(110)-oriented Mg$_{3}$Mn$_{4}$O$_{7}$ surface [Immm, orthorhombic], from the bulk band edges / ML-r2SCAN+U+rVV10 / ionization potential 4.0 eV
Pt8AlSnNi6 [Amm2] / ML-OFR2 / estimated band gap 0.0 eV